# Predictions of a model fitted to DFT for materials that may not exist (not first-principles results)

[ML-r2SCAN+rVV10] amorphous barium silicon magnesium tungsten oxide (Si/(Ba+Si+Mg+W) = 0.19, Mg/(Ba+Si+Mg+W) = 0.17, W/(Ba+Si+Mg+W) = 0.11) (remark: a learned potential made the glass): Young's modulus = 50.0 GPa